Surrogate-model predictions

Within ML-r2SCAN+rVV10, Pnma SnSe(100) on P-3m1 La2O3(01-11) is found to have a work of separation of 0.6 J/m2.
Zn(0001) on In2O3(0001) (corundum structure) was studied in ML-r2SCAN+rVV10 (remark: this method failed a lab check: a work of adhesion's change between two substrates), where its work of separation equals 1.27 J/m2.
Within ML-r2SCAN+rVV10, SrPd5(0001) covered by ScPd3(111) is found to have a work of separation of 3.62 J/m2.
Within ML-r2SCAN+rVV10, Pbcn Rh2S3(010) on F-43m CdS(110) is found to have a work of separation of 0.86 J/m2.